the In0.4375Al0.5625As0.8125P0.1875–In0.25Al0.75P0.625Sb0.375 heterointerface, strained to InP (001) was studied in ML-HSE06 with spin–orbit coupling (remark: this method failed a lab check), where its conduction band step from the first layer to the second layer equals 0.0 eV.
CoLaNSi in P4/nmm was studied in ML-DFT (r2SCAN), where its K_0 equals 149 GPa.
The (010) surface of W2ReAl2 in Cmmm was studied in an ML model of the study of adsorption in HSE06+D4 (starting from r2SCAN's structures), where its H adsorption energy (HSE06+D4) equals -0.8 eV.
Ba0.5Ca0.5Hf0.25Sn0.75O3/CaSnO3 on PbTiO3(001) was studied in an ML model of a dielectric-dependent hybrid with spin–orbit coupling (remark: this method failed a lab check), where its conduction band step from the first layer to the second layer equals -0.4 eV.
Ba2Ga3Ge4 in C2/m was studied in ML-DFT (r2SCAN), where its estimated energy gap equals 0.0 eV.
Ni(001) on B-ended Ta2B(001) (CuAl2 structure) was studied in ML-r2SCAN+rVV10 (remark: this method failed a lab check), where its work of interfacial separation per unit area equals 5.2 J m⁻².
The (001) surface of Ti2Nb2C3 in C2/m was studied in ML-DFT (r2SCAN), where its ΔE_H2O* (r2SCAN) equals -1.4 eV.
A Fe-on-Ga substitution (Fe(Ga)) in ordered In0.5Ga0.5Sb in P-4m2 was studied in an ML model of the study of a defect (r2SCAN, against HSE06's band edges, with one trapped carrier's self-interaction removed) (remark: further charges may be stable), where its defect formation energy at mid-gap under the most favorable growth conditions equals 1.0 eV.
BCo3 in Pnma was studied in ML-DFT (r2SCAN) (remark: without LO-TO splitting), where its highest Γ-point phonon frequency equals 606 cm⁻¹.
Within ML-r2SCAN+rVV10, α-In2Se3 monolayer (octahedral In down) contacted by NiSi2(111) is found to have an ideal work of separation (unrelaxed) of 0.8 J m⁻².
a crystalline Ir3Os gate on a-HfSiO4 was studied in ML-DFT (r2SCAN) (remark: a learned potential made the glass), where its work of separation W_sep without relaxation equals 0.8 J m⁻².
Ba11Mg8S8 (121) in P-4 was studied in ML-RPBE, where its RPBE ΔE_ads(*N) equals -1.0 eV.
an Ir3La gate on a-HfSiO4 was studied in ML-DFT (r2SCAN) (remark: a learned potential made the glass), where its work of separation W_sep without relaxation equals 1.6 J m⁻².
GaO4Si2 in C2/c was studied in ML-DFT (r2SCAN), where its ion-clamped dielectric constant (r²SCAN) equals 3.3.
As2CdSr2 in Cmc2_1 was studied in ML-DFT (r2SCAN), where its electronic part of the relative permittivity (ε_el) equals 9.
Within ML-DFT (r2SCAN), Pd3Pt2Ru3 in Pmm2 is found to have an E_form of 0.0 eV atom⁻¹.
Within ML-DFT (r2SCAN), MoNi3Pd2 in Fm-3m is found to have an E_form of 0.0 eV atom⁻¹.
Within ML-DFT (r2SCAN), FScSe in Cmcm (remark: without LO-TO splitting) is found to have a highest Γ-point phonon frequency of 415 cm⁻¹.
Within ML-r2SCAN+rVV10, amorphous Sn50Ga43Si7 oxide (remark: a learned potential made the glass) is found to have a Young's modulus of elasticity of 124 GPa.
AlCu3Ga3 in P3m1 was studied in ML-DFT (r2SCAN), where its plasma frequency equals 6.9 eV.
the Tl(0001)–TiSi(210) interface was studied in ML-r2SCAN+rVV10 (remark: this method failed a lab check), where its work of interfacial separation per unit area equals 1.2 J m⁻².
Within ML-DFT (r2SCAN), a-SiO2/(B,Na)O_x/a-HfO2 (B:Na = 50:50 in the interlayer) (remark: a learned potential made the glass; this method failed a lab check; the HfO2 is largely crystalline) is found to have a change in threshold voltage of -1.10 V.
Within ML-r2SCAN+rVV10, amorphous niobium silicon oxynitride (Nb0.73Si0.27O1.257N0.738) (remark: a learned potential made the glass) is found to have a Young's modulus of elasticity of 114 GPa.
the β-AlGaO3–β-(AlxGa1−x)2O3 (x = 0.75) heterointerface, strained to β-Ga2O3 (001) was studied in an ML model of a dielectric-dependent hybrid with spin–orbit coupling (remark: this method failed a lab check), where its valence band step from the second layer to the first layer equals 0.2 eV.
the GaAs1−xSbx (x = 0.9375)–In0.0625Al0.4375Ga0.5Sb heterointerface, strained to GaSb (001) was studied in ML-HSE06 with spin–orbit coupling (remark: this method failed a lab check), where its conduction band step from the first layer to the second layer equals 0.5 eV.
Within ML-r2SCAN+rVV10, CaCdCl12Cs4Pb in P-1 is found to have an electron band mass of 1.1 mₑ.
Within ML-DFT (r2SCAN), ScTi2Zn2 in C2/m is found to have an E_form of -0.2 eV atom⁻¹.
Within ML-r2SCAN+rVV10, a-Ge0.44Zn0.23Nb0.17Hf0.16O1.86 (remark: a learned potential made the glass) is found to have a density of 5.4 g cm⁻³.
Within ML-DFT (r2SCAN), Y3MgAl2 in P4/mmm is found to have a K_0 of 57 GPa.
H3NiO7SeY in Pnma was studied in ML-r2SCAN+U, where its shear modulus of elasticity equals 37 GPa.
Within ML-DFT (r2SCAN), the (105) surface of Mg2FeRu2 in I4/mmm is found to have a WF of 3.9 eV.
LaNiS6ScSn in Pmc2_1 was studied in ML-r2SCAN+rVV10, where its K_0 equals 71 GPa.